ML-HSE06 gives CsRa4Sb3O12 (Im-3m) a predicted band gap of 3.14 eV.
ML-HSE06 predicts that delta-lithium aluminium oxide has a predicted band gap of 8.28 eV.
ML-HSE06 gives orthorhombic MgCd₂S₃ (Cmc2₁) a predicted band gap of 2.95 eV.
ML-HSE06 predicts that monoclinic CaEr₂Te₄ (P2/m) (remark: 4f levels left out) has a predicted band gap of 1.21 eV.
ML-HSE06 gives rhombohedral GdBi₃₁O₄₈ (R3̄) a predicted band gap of 3.15 eV.
ML-HSE06 gives tetragonal SnTa₂ (P4₂/nmc) a predicted band gap of 0.00 eV.
ML-HSE06+D3 gives triclinic Fe₃AsO₆ (P1̄) a predicted band gap of 2.55 eV.
ML-HSE06 gives tetragonal Zn₂Cu₄SiSnSe₄S₄ (I4̄2m) a predicted band gap of 1.21 eV.